Estimated by a model fitted to DFT

Within ML-HSE06, the Te–Fe complex (Te(Si)–Fe(i)) in diamond cubic silicon (space group Fd-3m) is found to have a binding energy (positive if they attract) (Fermi level at mid-gap) of -0.02 eV.

The Ta–Co complex (Ta(Hf)–Co(i)) in monoclinic hafnia (space group P2_1/c) was studied in ML-estimated HSE06, where its binding energy (positive if they attract) (Ta_Hf(+1) + Co_i(+2) → Ta_Hf–Co_i(+3)) equals -0.46 eV.

Within estimated HSE06, the In–Sc complex (In(Zr)–Sc(Zr)) in monoclinic zirconium dioxide (space group P2_1/c) is found to have a binding energy (positive if they attract) (In_Zr(-1) + Sc_Zr(-1) → In_Zr–Sc_Zr(-2)) of -0.14 eV.

Within surrogate HSE06, the Re–Zn complex (Re(Al)–Zn(Al)) in α-aluminum oxide is found to have a binding energy (positive if they attract) (Re_Al(0) + Zn_Al(-1) → Re_Al–Zn_Al(-1)) of 0.12 eV.